Estimates, from a fitted model

# ML-estimated shear modulus [GPa]; ML-estimated formation enthalpy [eV per atom]
NaCeS2: 26 -2.1
AlC0.21Ti2N0.79: 120 -1.1
Zn0.74Cd0.18Cu0.08Al1.9502Ga0.0398O4: 90 -3.0
CsPdF3: 21 -2.2
B3C2: 170 -0.16
Ti3Si0.6Sn0.4C2: 130 -0.9
ZnSb2SeNi2: 43 -0.35
CsZnInSe3 (F-43m): 12 -1.0
Mg2GaN2Br: 45 -1.1
Y2Zr2O7: 90 -3.8
Li4Ce2SeO9: 48 -2.6
GaNiGe: 50 -0.32
ScBiB2O6: 57 -2.6
MnSbPd0.01Pt0.99 (F-43m): 33 -0.50
Dy2Zr2O7: 90 -3.8
Ho2SrAl2O7: 110 -3.7